A fitted model's guesses for possibly hypothetical materials (not simulated directly).

C10H20O3S2 (space group P-1) was studied in ML-r2SCAN, where its zero-point energy equals 209 meV atom⁻¹.

cubic MoSi (space group No. 198) was studied in ML-r2SCAN, where its zero-point energy equals 49 meV atom⁻¹.

tetragonal LaRuSb (space group No. 129) was studied in ML-r2SCAN, where its zero-point energy equals 23 meV atom⁻¹.

rhombohedral CrCu3O6 (space group No. 146) was studied in ML-r2SCAN+U, where its zero-point energy equals 66 meV atom⁻¹.

Within ML-r2SCAN, tetragonal HfIr2SrTa (space group No. 119) is found to have a zero-point energy of 22 meV atom⁻¹.

Zn2BiO3 (space group Pnn2) was studied in ML-r2SCAN, where its zero-point energy equals 51 meV atom⁻¹.

cubic Ba3S9Sb2Zn (space group No. 224) was studied in ML-r2SCAN, where its zero-point energy equals 29 meV atom⁻¹.

wurtz-stannite Ag2CdS4Sn was studied in ML-r2SCAN, where its zero-point energy equals 31 meV atom⁻¹.

monoclinic O4Sc (space group No. 10) was studied in ML-r2SCAN, where its zero-point energy equals 68 meV atom⁻¹.

Within ML-r2SCAN+rVV10, MgGaAlTeS3 (space group P1) is found to have a zero-point energy of 43 meV atom⁻¹.

Within ML-r2SCAN+U, tetragonal Mo2O8VY (space group No. 82) is found to have a zero-point energy of 70 meV atom⁻¹.

Ga3AsH4 (space group P63) was studied in ML-r2SCAN, where its zero-point energy equals 116 meV atom⁻¹.

Within ML-r2SCAN, W3Ge2 (space group P4/mbm) is found to have a zero-point energy of 30 meV atom⁻¹.

orthorhombic Co56Nb7Sc (space group No. 38) was studied in ML-r2SCAN, where its zero-point energy equals 37 meV atom⁻¹.

Within ML-r2SCAN+U, rhombohedral O6VY3 (space group No. 148) is found to have a zero-point energy of 61 meV atom⁻¹.

Within ML-r2SCAN+rVV10, trigonal FFeSbTc3 (space group No. 156) is found to have a zero-point energy of 36 meV atom⁻¹.